Formula	Functional	Interface dipole [eV]
I-42d MgGeP2(001) on Pca21 PtGeSe(010)	ML-r2SCAN+rVV10	-0.31
Ir3Si(101) on a TaON(100) substrate	ML-r2SCAN+rVV10	-0.17